Learned estimates of DFT results for real and hypothetical materials:

compound; theory; remark; E_form [eV/atom]
amorphous Cu71Au21P8; ML-r2SCAN meta-GGA; a learned potential made the glass; 0.01
amorphous Fe–Zr–Co–N (38 at.% Fe, 27 at.% Zr, 19 at.% Co and 16 at.% N); ML-r2SCAN meta-GGA; a learned potential made the glass; -0.33